Estimates from a network trained on simulations for known or invented materials:

When Ba₂RhZn₃Sn₄ (P4̄m2, no. 115) is calculated with ML-r²SCAN, the estimated bandgap energy is 0.00 eV. We ran ML-r²SCAN+rVV10 on Ti₀.₅Al₀.₃₂Nb₀.₁₈O₁.₉₃ glass (remark: a learned potential made the glass) and found that its ρ is 3.91 g/cm3.